According to ML-HSE, CsBeCrC<sub>3</sub>S<sub>5</sub> [Cmcm] has a predicted least direct gap of 2.31 eV.
At the ML-HSE level, BaYAgTe<sub>2</sub>S [Cmcm] shows a predicted least direct gap of 1.91 eV.
At the ML-HSE level, K<sub>3</sub>Mn<sub>3</sub>Po<sub>2</sub>Te<sub>2</sub>Se<sub>2</sub> [P-1] shows a predicted least direct gap of 2.10 eV.
According to ML-HSE, KBe4P3 [P-1] has a predicted least direct gap of 1.81 eV.
At the ML-r2SCAN+rVV10 level, CsAgS [Pmma] shows a predicted least direct gap of 2.33 eV.
According to ML-HSE, Fr<sub>3</sub>KH<sub>12</sub>Ru<sub>2</sub>S<sub>12</sub> [P312] has a predicted least direct gap of 2.15 eV.
According to ML-HSE, CsLiIn<sub>2</sub>O<sub>2</sub> [Cm] has a predicted least direct gap of 1.60 eV.
According to ML-HSE, Sr<sub>2</sub>La<sub>4</sub>Cr<sub>5</sub>OsO<sub>18</sub> [P-3] has a predicted least direct gap of 1.95 eV.
According to ML-HSE, O24H16HgMn2N4S6Hf2 [P-1] has a predicted least direct gap of 4.32 eV.
At the ML-r²SCAN level, CsAsOF<sub>4</sub> [Pnma] shows a predicted least direct gap of 5.10 eV.
According to ML-HSE, B<sub>12</sub>H<sub>10</sub>BrZnN<sub>6</sub> [P-1] has a predicted least direct gap of 4.10 eV.
According to ML-r2SCAN+rVV10, Sr<sub>2</sub>SnSe<sub>4</sub> [P2<sub>1</sub>/m] has a predicted least direct gap of 1.56 eV.
At the ML-r2SCAN+U level, Si<sub>3</sub>Ni<sub>5</sub>O<sub>11</sub> [P2<sub>1</sub>/c] shows a predicted least direct gap of 3.68 eV.
At the ML-r2SCAN+U level, BaCrP<sub>2</sub>O<sub>7</sub> [P-1] shows a predicted least direct gap of 2.97 eV.
According to ML-r²SCAN, TlPb<sub>2</sub>ClO<sub>6</sub> [Fm-3m] has a predicted least direct gap of 1.82 eV.
According to ML-HSE, K<sub>3</sub>PaTe<sub>4</sub> [Cmmm] has a predicted least direct gap of 1.61 eV.